Surrogate-model predictions

- bcc Mo(110) on D03 LaMg3(111): surrogate r²SCAN+rVV10 work of interfacial separation 2.7 J/m2
- fcc Cu(111) on rhombohedral ZnPdF6(0001): surrogate r²SCAN+rVV10 (remark: this method failed a lab check: work of separation) work of interfacial separation 2.3 J/m2
- Au(001)/LaAlO3(10−14) (rhombohedral perovskite structure) interface: surrogate r²SCAN+rVV10 (remark: this method failed a lab check: a work of adhesion's change between two substrates) work of separation (WoS) 0.9 J/m2
- I41/amd CaCrO4(110) on R-3m MgCN2(01-12): surrogate r²SCAN+rVV10 work of interfacial separation 0.7 J/m2
- Pnnm CaCl2(010) on Pnma ThSe2(100): surrogate r²SCAN+rVV10 work of interfacial separation 0.6 J/m2
- Td-TaIrTe4(001) on bcc Na(110): surrogate r²SCAN+rVV10 work of interfacial separation 0.9 J/m2
- orthorhombic Nb3B4(101) on orthorhombic Co2Si(001): surrogate r²SCAN+rVV10 work of interfacial separation 4.8 J/m2
- monoclinic Nb6C5(021) on fcc Ag(110): surrogate r²SCAN+rVV10 work of interfacial separation 2.3 J/m2
- monazite NdPO4(010) on monoclinic As2Te3(100): surrogate r²SCAN+rVV10 work of interfacial separation 0.2 J/m2
- tetragonal Ba2HfS4(110) on tetragonal Ga2Te5(100): surrogate r²SCAN+rVV10 work of interfacial separation 0.3 J/m2
- tetragonal Hf3Ge2(111) on cubic V3Si(110): surrogate r²SCAN+rVV10 work of interfacial separation 4.3 J/m2
- MAX-phase Ti2AlN(0001) on rhombohedral MgTiO3(0001): surrogate r²SCAN+rVV10 (remark: this method failed a lab check: work of separation) work of interfacial separation 2.9 J/m2
- bcc W(110) on perovskite GdScO3(100): surrogate r²SCAN+rVV10 (remark: this method failed a lab check: work of separation) work of interfacial separation 2.4 J/m2
- orthorhombic SrSnO3(010) on tetragonal BaMoO4(001): surrogate r²SCAN+rVV10 work of interfacial separation 1.3 J/m2
- tetragonal TiAl(101) on spinel ZnCr2O4(111): surrogate r²SCAN+rVV10 (remark: this method failed a lab check: work of separation) work of interfacial separation 2.8 J/m2
- C15 MgCu2(110) on tetragonal AlInP2(100) [zincblende (110)]: surrogate r²SCAN+rVV10 (remark: this method failed a lab check: work of separation) work of interfacial separation 1.8 J/m2
- X1-La2SiO5(100) on ferroelectric orthorhombic ZrO2(100): surrogate r²SCAN+rVV10 work of interfacial separation 1.5 J/m2
- Ag(111)/TiC(110) (rock salt structure) interface: surrogate r²SCAN+rVV10 (remark: this method has passed no lab check, and failed one on pairs that react) work of separation (WoS) 2.5 J/m2
- L12 Ni3Si(111) on cubic ScPt3(111): surrogate r²SCAN+rVV10 work of interfacial separation 3.9 J/m2
- Pm-3m Ni3Ge(100) on P21/c Pd7Se2(001): surrogate r²SCAN+rVV10 work of interfacial separation 3.7 J/m2
- α-Pt2Si(101) on cubic FeNi3(100): surrogate r²SCAN+rVV10 work of interfacial separation 3.5 J/m2
- orthorhombic CaZrO3(100) on tetragonal BaTiO3(110): surrogate r²SCAN+rVV10 work of interfacial separation 2.7 J/m2
- hexagonal InN(11-20) on orthorhombic Zn2SnO4(001) [spinel (100)]: surrogate r²SCAN+rVV10 work of interfacial separation 1.9 J/m2
- cubic ZrRh3(100) on tetragonal Zr3Ge(100): surrogate r²SCAN+rVV10 work of interfacial separation 4.9 J/m2
- Cmcm Pd3Te2(110) on P63mc PbI2(0001): surrogate r²SCAN+rVV10 (remark: this method failed a lab check: work of separation) work of interfacial separation 0.2 J/m2
- L21 Co2MnAl(111) on rhombohedral RbHoS2(0001): surrogate r²SCAN+rVV10 (remark: this method failed a lab check: work of separation) work of interfacial separation 0.4 J/m2
- fcc Ac(100) on trigonal CaMg2Bi2(0001): surrogate r²SCAN+rVV10 (remark: this method failed a lab check: work of separation) work of interfacial separation 1.3 J/m2
- orthorhombic Ti6Ge5(110) on hexagonal Mg(10-10): surrogate r²SCAN+rVV10 work of interfacial separation 2 J/m2
- rhombohedral Ni3Se2(11-20) on SiC(111)A [F-43m]: surrogate r²SCAN+rVV10 (remark: this method failed a lab check: work of separation) work of interfacial separation 3.7 J/m2
- TiSi2(111) [Fddd] on tetragonal BaSrTi2O6(110) [perovskite (100)]: surrogate r²SCAN+rVV10 (remark: this method failed a lab check: work of separation) work of interfacial separation 1.2 J/m2
- cubic Ir(110) on rhombohedral KHoS2(0001): surrogate r²SCAN+rVV10 (remark: this method failed a lab check: work of separation) work of interfacial separation 0.7 J/m2
- fcc Th(110) on orthorhombic BaAg2(011): surrogate r²SCAN+rVV10 work of interfacial separation 1.3 J/m2